Every entry in this file is a machine-learned estimate of what the listed functional would return, not a calculated or measured result. Some random noise has been added.

What does ML-r2SCAN give for the work of separation of an overlayer of Au(001) on ReB2(10-10) (rhenium diboride structure) with Mg at a coverage of 1.12 ML at the buried interface (remark: not checked against measurements)? about 2.18 J/m².
Checked the ML-r2SCAN interfacial segregation energy (energy at the preferred interface site, taking the semiconductor interior as zero) for Zr at an interstitial site at the interface of Si(001) with an overlayer of NiZn (relaxed from COD 1538139) (remark: an idealized interface) and got -2.17 eV.
The ML-HSE06 defect-pair binding energy for an extra C atom between lattice sites with substitutional Ni on the Hf site as its nearest neighbour in hafnon, HfSiO4 (remark: all defects neutral) is 4.3 eV.
Our ML-r2SCAN estimate of the relaxed work of separation (impurity left on the energetically preferred surface) for Fe(110) on BaO-ended BaTiO3(001) (cubic perovskite structure) with 2.1 atoms/nm² of F where the two meet (remark: not checked against measurements) is 0.18 J/m2.
We consider a single Be atom replacing Si at the plane of contact between PdSn4 and Si(110) (remark: an idealized interface), for which the ML-r2SCAN segregation energy is -1.3 eV.
For a substitutional Mg atom in the interfacial region of RhGa/Si(111) (remark: an idealized interface), we find the ML-r2SCAN interface segregation energy (lowest-energy interface site minus semiconductor bulk site) to be about -3.55 eV.
Within the ML-HSE06 approximation, the defect binding energy (pair and separate parts all uncharged, positive means bound) for the 1NN complex of a single Bi atom replacing Hf with Se on the O sublattice in polar orthorhombic HfO2 takes the value 0.6 eV.
System: the In(101)/rock salt-type HfC(001) boundary decorated with 7.6e14 P atoms per square centimetre (remark: this method has passed no lab check, and failed one on pairs that react); functional: ML-r2SCAN+rVV10; relaxed work of separation (impurity left on the energetically preferred surface): 0.7 J/m2.
ML-HSE06 predicts the pair binding strength (energy by which the neutral pair lies below its separate neutral constituents) for HfSiO4 (I41/amd) with the Ni_i defect sitting right next to one As atom in place of a host Si atom to be about 1.95 eV.
Applied to Ca occupying one Ge site adjacent to Nb substituting for Si in SiGe (F-43m), ML-HSE06 gives the pairing energy (isolated neutral defects minus neutral pair, positive if bound) as about 3.5 eV.
Result for TiN(001) on LaPO4(010) (monazite structure) with 0.39 ML of H trapped beneath the film (remark: not checked against measurements), ML-r2SCAN level, work of separation (relaxed, with the impurity staying on whichever surface gives the lower energy): about 0.3 J/m2.
The ML-HSE06 number for the pair binding strength (energy by which the neutral pair lies below its separate neutral constituents) of the 1NN complex of Ba occupying one Ge site with a single Ba atom replacing Si in SiGe (F-43m) is 2.3 eV.
For MgO(110) (rock salt structure) covered first with O impurities at 1.1e15 cm⁻² and then with K(110) (remark: not checked against measurements), the work of separation at the ML-r2SCAN level of theory is about 0.14 J/m2.
Question: For Bi at a site normally held by C with Be substituting for Si as its nearest neighbour in 3C-SiC (remark: all defects neutral), what is the pairwise binding energy in ML-HSE06? Answer: 3.88 eV.
For Au(001) in contact with rutile-type GeO2(100) across an interface containing H at a dose of 2.6e14 cm^-2 (remark: this method failed a lab check: a work of adhesion's change between two substrates), ML-r2SCAN+rVV10 gives the interfacial work of separation (both surfaces relaxed, impurity retained by the one that binds it more strongly) as 0.4 J/m2.
Modelling the nearest-neighbour configuration of the C interstitial and the S interstitial in α-quartz SiO2 with ML-HSE06, one finds that the binding energy (cost of moving the two defects far apart, all species neutral) is about 1.7 eV.
In the ML-r2SCAN description of the LaGe/Ge(110) interface with Si at a site normally held by Ge (remark: an idealized interface), the energy of segregation (dopant at the optimal interface site minus dopant in the semiconductor) is 0.03 eV.
